Crystal  Method  Remark  εs
amorphous La2O3-doped ZrO2 (3.6 mol% La2O3)  ML-r2SCAN  a learned potential made the glass  24.4
amorphous HfO2-doped SiO2 (6 mol% HfO2)  ML-r2SCAN  a learned potential made the glass  4.17
a-B2O3-GeO2-MgO (molar ratio 33.3:54.7:12)  ML-r2SCAN  a learned potential made the glass  5.14
amorphous Al2O3/Nb2O5-doped Ta2O5 (11 mol% Al2O3 and 8 mol% Nb2O5)  ML-r2SCAN  a learned potential made the glass  17.2
a-Ga2O3-Nb2O5-ZnO-In2O3 (molar ratio 25.6:21.6:40:12.8)  ML-r2SCAN  a learned potential made the glass  15.8
amorphous Si74Co17Ta9 oxynitride with 55% N  ML-r2SCAN  a learned potential made the glass  8.8
a-Ta2O5-ZrO2 (molar ratio 49.3:50.7)  ML-r2SCAN  a learned potential made the glass  20.2
amorphous Al15Te37In27Se21  ML-r2SCAN  a learned potential made the glass  16.4
amorphous Hf27In6Ga67  ML-r2SCAN  a learned potential made the glass  17.9
a-Si0.83B0.17O1.64N0.18  ML-r2SCAN  a learned potential made the glass  4.00
a-SiO2-B2O3-P2O5 (molar ratio 74.2:12.6:13.2)  ML-r2SCAN  a learned potential made the glass  3.94
a-H63C29O5Si3 (mass density 1.902 g cm⁻³)  ML-r2SCAN  a learned potential made the glass  4.35
a-ZnO-WO3-MgO-SiO2 (molar ratio 66:15:13:6)  ML-r2SCAN  a learned potential made the glass  12.7
a-HfO2-La2O3-TiO2 (molar ratio 47.3:21.2:31.5)  ML-r2SCAN  a learned potential made the glass  22.6
amorphous Mg46Ti32Si22 oxynitride with 33% N  ML-r2SCAN  a learned potential made the glass  14.9
amorphous Al68Zr20Mo12 oxide  ML-r2SCAN  a learned potential made the glass  12.5
a-In2O3-GeO2-SiO2-SnO2 (molar ratio 27.4:30.6:29.3:12.7)  ML-r2SCAN  a learned potential made the glass  10.7
amorphous Si49Ca31Cu20 oxide  ML-r2SCAN  a learned potential made the glass  8.3
amorphous Hf73La20Ti7 oxide  ML-r2SCAN  a learned potential made the glass  20.8
amorphous O55Zn25Ga20 oxide  ML-r2SCAN  a learned potential made the glass  10.2
amorphous Y96P4 oxide  ML-r2SCAN  a learned potential made the glass  17.8
a-SiO2-TiO2-Nb2O5 (molar ratio 44.4:38.6:17)  ML-r2SCAN  a learned potential made the glass  12.4
a-Te66Ge27Ga7  ML-r2SCAN  a learned potential made the glass  25.4
a-Te51Sb25Ge19Se5  ML-r2SCAN  a learned potential made the glass  40.1